amorphous Si79N21 oxide / ML-r2SCAN with HSE06's shift (remark: a learned potential made the glass; this method failed a lab check) / estimated Tauc optical gap: 5.9 eV
ordered Tb3CuSnSe3.5S3.5 [C2/c, no. 15], temperature: 300 K / ML-r2SCAN / isotope-pure lattice thermal conductivity (LTC): 0.8 W/(m·K)
solid solution of yttrium in rhodium at a temperature of 750 K / ML-r2SCAN / GB segregation free energy: -1.2 eV
BaMo2O4 [Pnma, no. 62] / ML-HSE06 / estimated bandgap energy: 2.4 eV
HfZr3Pd [I4mm, no. 107] / ML-r2SCAN / incompressibility: 111 GPa
Mg2GaPN4 [Pmn21, no. 31] / ML-r2SCAN (remark: without LO-TO splitting) / maximum zone-center phonon frequency (no LO-TO splitting): 939 cm-1
amorphous Fe67B28Al5 / ML-r2SCAN (remark: a learned potential made the glass; the modulus is about 15% above a fully relaxed glass's) / elastic modulus: 194 GPa
Si0.71Al0.29O0.367N0.992 glass / ML-r2SCAN with HSE06's shift (remark: a learned potential made the glass; this method failed a lab check) / estimated Tauc optical gap: 4.8 eV
TaFe2S6 [P-1, no. 2] / ML-HSE06 / estimated bandgap energy: 0.9 eV
Ge18Se82 glass / an ML model of a learned potential / density: 4.0 g/cm³
Ga2AsP(100) [zincblende (110)] with a CdAs2O6(10-10) overlayer / ML-r2SCAN+rVV10 with HSE06 band edges / ΔE_v (film relative to the substrate): -3.5 eV
MgSe [P63mc] / ML-r2SCAN / electronic contribution to the dielectric constant: 4.2
AgCl [P4/nmm], (001) surface / ML-r2SCAN+rVV10 / IP: 6.3 eV
Si(110) with a BaWO4(001) overlayer, fit 3 / ML-r2SCAN+rVV10 (remark: this method failed a lab check) / W_sep: 0.9 J m⁻²
Y2MoO6(110) with a FeF2(101) overlayer / ML-r2SCAN+rVV10 with HSE06 band edges / ΔE_v (film relative to the substrate): 1.3 eV
49TeO2–28SiO2–23TiO2 glass (mol%) / ML-r2SCAN+rVV10 (remark: a learned potential made the glass) / density: 4.3 g/cm³
CaIrNaGe2 [I-4m2] / ML-r2SCAN / plasma frequency: 4.0 eV
niobium oxyphosphate [Pna21, no. 33], (120) facet, from the bulk band edges / ML-HSE06 / IP: 10.3 eV
K3CuO2F2 [Cmcm, no. 63] / ML-r2SCAN+rVV10 / incompressibility: 42 GPa
R-3m TlErS2(0001) on Cmc21 HfGeTe4(010) / ML-r2SCAN+rVV10 with HSE06 band edges (remark: 4f levels left out) / ΔE_v (film relative to the substrate): 0.3 eV
Cs2KAlP2 [P1, no. 1] / ML-r2SCAN+rVV10 (remark: without LO-TO splitting) / maximum zone-center phonon frequency (no LO-TO splitting): 415 cm-1
fcc gold, dilute-limit S incorporation / ML-r2SCAN / solution energy E_sol (elemental solute reference): 1.4 eV
K on ZnS(110) / ML-r2SCAN / interfacial energy per unit area (γ_int): -1.7 J m⁻²
KMg2GaO4 [Pmn21, no. 31] / an ML model of an optimally tuned hybrid with spin-orbit coupling / estimated bandgap energy: 6.5 eV